ML estimates for real and hypothetical materials.

compound  symmetry  case  method  remark  result
YNbFeNi₃(111̄) surface  Cm  -  ML-r2SCAN meta-GGA  -  surface energy γ 2.02 J m-2
Ti5Sn3 on N-terminated diamond(110)  -  -  ML-r2SCAN with HSE06 band edges  this method failed a lab check  Ec − EF at the interface 2.57 eV
HfC on InAs(100)  -  -  ML-r2SCAN with HSE06 band edges  this method failed a lab check  Ec − EF at the interface -0.52 eV
Y  P63/mmc  dilute Sn solute  ML-r2SCAN meta-GGA  -  enthalpy of solution from the pure element -1.70 eV
Mg₃₅Mn₄GeO₄₀  R3̄  300 K  ML-r2SCAN meta-GGA  -  isotope-pure lattice thermal conductivity (LTC) 12.8 W/(m·K)
NaScGeSe₃  P2₁/m  -  ML-r2SCAN+rVV10  -  effective mass of electrons 0.47 m0
Sr₂Nd₅TaO₁₂(031) surface  C222₁  from the bulk band edges  ML-r2SCAN meta-GGA  4f levels left out  ionization energy 5.43 eV
K₂Na₂TeS  P4mm  -  ML-HSE06 hybrid DFT  -  estimated energy gap 3.02 eV
In₀.₀₆₂₅Ga₀.₉₃₇₅As₀.₈₁₂₅P₀.₁₈₇₅/In₀.₁₂₅Ga₀.₈₇₅As₀.₈₁₂₅P₀.₁₈₇₅ interface, (001) orientation, at the in-plane lattice constant of GaAs  -  -  ML-HSE06 with spin–orbit coupling  this method failed a lab check  valence band offset Ev(In₀.₀₆₂₅Ga₀.₉₃₇₅As₀.₈₁₂₅P₀.₁₈₇₅) − Ev(In₀.₁₂₅Ga₀.₈₇₅As₀.₈₁₂₅P₀.₁₈₇₅) -0.01 eV
V2AlB6  P6/mmm  neutral B vacancy, B-rich  ML-r2SCAN meta-GGA  -  E_form 0.75 eV
ZnRh₂Ga₂  I4/mmm  -  ML-r2SCAN meta-GGA  -  bulk resistivity at room temperature 10.4 μΩ·cm
ML GeS in contact with ZrTe₂  -  -  ML-r2SCAN+rVV10 with HSE06 band edges  this method failed a lab check  Ec − EF at the interface 1.81 eV